CaTiNi4Ga2 (Imma) / ML-DFT-r2SCAN / total DOS at the Fermi energy calculated with SOC 0.600 per eV per atom
CaY2O3 (P-3m1) / ML-r2SCAN+rVV10 / total DOS at the Fermi energy calculated with SOC 0.211 per eV per atom